Machine-learning estimates, not calculations

1. tetragonal SrTiO₃ (space group I4/mcm), Cd(Sr)-Y(Sr) complex: ML-DFT-HSE06 binding energy of the complex for neutral pair from neutral constituents (positive = bound) -0.1 eV
2. hexagonal La₂O₃ (space group P3̄m1), As(La)-Cu(La) complex: ML-predicted DFT-HSE06 binding energy of the complex for As(La)²⁺ + Cu(La)⁻ ⇌ (As(La)–Cu(La))⁺ (positive = bound) 0.85 eV
3. zinc-blende GaP, Sb(Ga)-Te(P) complex: surrogate DFT-HSE06 binding energy of the complex for Sb(Ga)⁰ + Te(P)⁺ ⇌ (Sb(Ga)–Te(P))⁺ (positive = bound) 0.24 eV
4. ordered Hf₀.₅Zr₀.₅O₂ (space group Pc), Ta(Zr)-Y(Zr) complex, atomically ordered alloy: estimated DFT-HSE06 binding energy of the complex for Ta(Zr)⁺ + Y(Zr)⁻ ⇌ (Ta(Zr)–Y(Zr))⁰ (positive = bound) 0.21 eV
5. monoclinic ZrO2 (space group P21/c), S on O's site next to Te on O's site: ML-DFT-HSE06 binding energy of the complex for S(O)²⁺ + Te(O)²⁺ ⇌ (S(O)–Te(O))⁴⁺ (positive = bound) 0.93 eV
6. zinc-blende GaAs (space group F4̄3m), I(As)-Clᵢ complex: ML-DFT-HSE06 binding energy of the complex for I(As)²⁺ + Clᵢ⁻ ⇌ (I(As)–Clᵢ)⁺ (positive = bound) 0.91 eV
7. HfO₂ (space group Pca2₁), N(O)-P(O) complex: ML-estimated DFT-HSE06 binding energy of the complex for N(O)⁺ + P(O)⁵⁺ ⇌ (N(O)–P(O))⁶⁺ (positive = bound) 2.48 eV
8. corundum (Al₂O₃), Mo(Al)-Y(Al) complex: surrogate DFT-HSE06 binding energy of the complex for neutral pair from neutral constituents (positive = bound) 0.19 eV
9. 4H-SiC, Ga(Si)-Mnᵢ complex: ML-predicted DFT-HSE06 binding energy of the complex for Ga(Si)⁻ + Mnᵢ²⁺ ⇌ (Ga(Si)–Mnᵢ)⁺ (positive = bound) 1.41 eV
10. wurtzite AlN (space group P63mc), Fe on Al's site next to Mn on Al's site: estimated DFT-HSE06 binding energy of the complex for Fe(Al)⁰ + Mn(Al)⁺ ⇌ (Fe(Al)–Mn(Al))⁺ (positive = bound) 0.22 eV
11. wurtzite GaN (space group P63mc), Te on N's site next to W on Ga's site: ML-estimated DFT-HSE06 binding energy of the complex for Te(N)⁺ + W(Ga)⁰ + e⁻ ⇌ (Te(N)–W(Ga))⁰ (positive = bound) 0.8 eV
12. diamond-cubic Ge (space group Fd3̄m), W(Ge)-Oᵢ complex: ML-predicted DFT-HSE06 binding energy of the complex for W(Ge)⁺ + Oᵢ⁰ ⇌ (W(Ge)–Oᵢ)⁺ (positive = bound) 0.29 eV
13. rhombohedral LaAlO₃ (space group R3̄c), Ti(La)-Mnᵢ complex: surrogate DFT-HSE06 binding energy of the complex for Ti(La)⁺ + Mnᵢ⁺ ⇌ (Ti(La)–Mnᵢ)²⁺ (positive = bound) 1.19 eV
14. diamond (C), S(C)-Sb(C) complex: surrogate DFT-HSE06 binding energy of the complex for neutral pair from neutral constituents (positive = bound) 2.86 eV
15. argutite (GeO₂), C(O)-V(Ge) complex: ML-predicted DFT-HSE06 binding energy of the complex for neutral pair from neutral constituents (positive = bound) 6.3 eV
16. diamond cubic Si (space group Fd3̄m), Pd(Si)-Clᵢ complex: estimated DFT-HSE06 binding energy of the complex for Pd(Si)⁻ + Clᵢ⁺ ⇌ (Pd(Si)–Clᵢ)⁰ (positive = bound) 1.25 eV